C₃Nb₂Ti₂ (C2/m)
functional: ML-r²SCAN
33 component of the elastic stiffness tensor in Voigt notation: 430 GPa

Ge₃Se₅ (Pmmn)
functional: ML-r2SCAN+rVV10
33 component of the elastic stiffness tensor in Voigt notation: 25 GPa

Cr₃Ga₉Se₃Te₄ (P4/mmm)
functional: ML-r2SCAN+rVV10
33 component of the elastic stiffness tensor in Voigt notation: 65 GPa

Ba3SrBi2O9 (P-1)
functional: ML-r²SCAN
33 component of the elastic stiffness tensor in Voigt notation: 148 GPa